Q: What does ML-HSE06+D3 give for NiSO4 (space group P2/c, monoclinic)?
A: The estimated band gap is 5.03 eV.

Task: estimate the ML-HSE06 with spin-orbit coupling result for CaInGaO4 (space group C2221, orthorhombic).
Answer: estimated band gap 3.65 eV

Task: estimate the ML-HSE06 result for Na2CdSi2O6 (space group Pmn21, orthorhombic).
Answer: estimated band gap 4.88 eV

Q: What does ML-HSE06 give for Cu14ZnCaO16 (space group Pmmm, orthorhombic)?
A: The estimated band gap is 2.44 eV.

Q: What does ML-HSE06 give for Se2Te5 (space group C2/m, monoclinic)?
A: The estimated band gap is 0.14 eV.

Task: estimate the ML-G0W0 with spin-orbit coupling result for Li2SrNb2O7 (space group I4/mmm).
Answer: estimated band gap 3.44 eV

Task: estimate the ML-HSE06 result for La3As5O12 (space group I-43m).
Answer: estimated band gap 4.76 eV

Task: estimate the ML-HSE06 result for Al3Sn2F17 (space group C2/c, monoclinic).
Answer: estimated band gap 6.77 eV

Q: What does ML-evGW0 give for ZnN2H4Te (space group C2, monoclinic)?
A: The estimated band gap is 3.79 eV.

Q: What does ML-HSE06 give for Ca8Rh2Ga (space group Cm, monoclinic)?
A: The estimated band gap is 0.00 eV.

Q: What does ML-HSE06 give for Sr2ZnSnSe5 (space group Cmc21, orthorhombic)?
A: The estimated band gap is 0.67 eV.

Q: What does ML-HSE06 give for NiMnB2O5 (space group P-1)?
A: The estimated band gap is 4.43 eV.

Task: estimate the ML-PBE0 result for Zr8SbTe7O32 (space group I-4, tetragonal).
Answer: estimated band gap 1.88 eV

Task: estimate the ML-HSE06 result for Sr3InBr3F6 (space group P63/m, hexagonal).
Answer: estimated band gap 4.69 eV

Q: What does ML-HSE06 give for Na3NbSe2O2 (space group Fmm2)?
A: The estimated band gap is 3.01 eV.

Q: What does ML-HSE06 give for KSnSbTe3 (space group P21/m, monoclinic)?
A: The estimated band gap is 1.03 eV.

Q: What does ML-HSE06 give for EuCuAs (space group P63/mmc, hexagonal)?
A: The estimated band gap is 0.00 eV.

Q: What does ML-HSE06 give for Ca12La3InP12 (space group Pnma, orthorhombic)?
A: The estimated band gap is 1.39 eV.

Task: estimate the ML-DD-RSH-CAM with spin-orbit coupling result for BiSbTe3 (space group R3m, rhombohedral).
Answer: estimated band gap 0.21 eV

Q: What does ML-HSE06 give for ThPaO4Br (space group C2/m)?
A: The estimated band gap is 3.70 eV.

Task: estimate the ML-HSE06 result for RbTcAsO5 (space group P321, trigonal).
Answer: estimated band gap 3.11 eV

Q: What does ML-evGW0 give for Sr6YAl(BO3)6 (space group R-3, rhombohedral)?
A: The estimated band gap is 8.47 eV.

Task: estimate the ML-HSE06 result for C6H6KAgO7 (space group P-1, triclinic).
Answer: estimated band gap 4.89 eV

Task: estimate the ML-HSE06 result for CaSnTeSe6 (space group P63mc).
Answer: estimated band gap 0.59 eV